Estimated by a model fitted to DFT

estimated r²SCAN+rVV10 gives Pnma CaTiO3(010) on I-4 Cu2ZnSnS4(001) a work of separation of 1.18 J/m².
estimated r²SCAN+rVV10 gives Li₂O (111) (Fm3̄m) deposited on MgSe (100) (Fm3̄m) a work of separation of 0.47 J/m².
estimated r²SCAN+rVV10 gives PtIn₂ (111) (Fm3̄m) deposited on HoS (100) (Fm3̄m) a work of separation of 1.33 J/m².
estimated r²SCAN+rVV10 predicts that Ibam Ba2ZnSb2(110) on P-421m BaS3(101) has a work of separation of 0.63 J/m².
estimated r²SCAN+rVV10 predicts that Pnma SrNbO3(100) on P42/mnm SnO2(100) (remark: this method failed a lab check: work of separation) has a work of separation of 3.19 J/m².
estimated r²SCAN+rVV10 gives CoO (100) (Fm3̄m) deposited on GaSb (110) (F4̄3m) a work of separation of 0.58 J/m².
estimated r²SCAN+rVV10 predicts that P63/mmc BaAgSb(0001) on R-3 MgPdF6(0001) has a work of separation of 2.58 J/m².
estimated r²SCAN+rVV10 predicts that R-3m Sr2NBr(10-11) on Immm Na2PtO2(011) has a work of separation of 0.36 J/m².
estimated r²SCAN+rVV10 gives P-3m1 ZrSe2(0001) on I41/amd TiO2(112) a work of separation of 0.2 J/m².
estimated r²SCAN+rVV10 gives Mg (101̄1) (P6₃/mmc) deposited on Ag₃Sn (001) (Pmmn) a work of separation of 1.64 J/m².
estimated r²SCAN+rVV10 predicts that Pt₅Se₄ (001) (P2₁/c) deposited on ZnSe₂ (110) (Pa3̄) (remark: this method failed a lab check: work of separation) has a work of separation of 0.72 J/m².
estimated r²SCAN+rVV10 gives Pd (100) (Fm3̄m) deposited on Ta (110) (Im3̄m) a work of separation of 5.8 J/m².
estimated r²SCAN+rVV10 predicts that Fm-3m Mg2Si(111) on P63/mmc SrIn2P2(0001) has a work of separation of 1.08 J/m².
estimated r²SCAN+rVV10 predicts that the Os (0001)/anatase-structured TiO₂ (001) interface (remark: this method failed a lab check: a work of adhesion's change between two substrates) has a work of separation of 1.55 J/m².
estimated r²SCAN+rVV10 gives the AgMg (110)/BaO (110) interface (remark: this method failed a lab check: a work of adhesion's change between two substrates) a work of separation of 1.02 J/m².
estimated r²SCAN+rVV10 gives Nb₃S₄ (101̄0) (P6₃/m) deposited on Mo₅Si₃ (100) (I4/mcm) a work of separation of 2.3 J/m².
estimated r²SCAN+rVV10 predicts that Hf (101̄0) (P6₃/mmc) deposited on Hf₃Ge₂ (111) (P4/mbm) has a work of separation of 3.85 J/m².
estimated r²SCAN+rVV10 predicts that ZrRh₃ (100) (Pm3̄m) deposited on KAlF₄ (001) (P4/mbm) (remark: this method failed a lab check: work of separation) has a work of separation of 0.25 J/m².
estimated r²SCAN+rVV10 predicts that P-6m2 NbN(10-12) on P-3m1 MgI2(0001) (remark: this method failed a lab check: work of separation) has a work of separation of 0.47 J/m².
estimated r²SCAN+rVV10 gives LaTaO₄ (100) (P2₁/c) deposited on ZnSe (110) (F4̄3m) a work of separation of 0.77 J/m².
estimated r²SCAN+rVV10 predicts that P63/mmc Sr(10-11) on I4mm Pb2ZrTiO6(110) [perovskite (100)] (remark: this method failed a lab check: work of separation) has a work of separation of 2.06 J/m².
estimated r²SCAN+rVV10 gives Ta₂Te₃ (201̄) (C2/m) deposited on TaN (100) (Fm3̄m) a work of separation of 1.11 J/m².
estimated r²SCAN+rVV10 predicts that Cmcm ZrSi(010) on Fm-3m Pt(110) has a work of separation of 4.53 J/m².
estimated r²SCAN+rVV10 predicts that TmAu (111) (Pm3̄m) deposited on ScS (100) (Fm3̄m) has a work of separation of 1.33 J/m².
estimated r²SCAN+rVV10 gives MnF₂ (110) (P4₂/mnm) deposited on NaCl (110) (Fm3̄m) a work of separation of 0.48 J/m².
estimated r²SCAN+rVV10 gives Pm-3m SrHg(110) on Fm-3m Rh(100) a work of separation of 3.04 J/m².
estimated r²SCAN+rVV10 gives NaF (100) (Fm3̄m) deposited on PrScO₃ (100) (Pnma) a work of separation of 0.75 J/m².
estimated r²SCAN+rVV10 gives the Nb (110)/BeAl₂O₄ (101) interface (remark: this method failed a lab check: a work of adhesion's change between two substrates) a work of separation of 2.08 J/m².
estimated r²SCAN+rVV10 predicts that C2/m NbAs2(001) on Fm-3m Ni(100) has a work of separation of 3.77 J/m².
estimated r²SCAN+rVV10 predicts that Im-3m Fe(111) on Pnma PdGe(111) has a work of separation of 3.6 J/m².
estimated r²SCAN+rVV10 gives Sm (0001) (P6₃/mmc) deposited on YB₁₂ (111) (Fm3̄m) a work of separation of 4.38 J/m².
estimated r²SCAN+rVV10 gives Au (100) (Fm3̄m) deposited on MoSe₂ (0001) (P6₃/mmc) (remark: this method failed a lab check: work of separation) a work of separation of 0.86 J/m².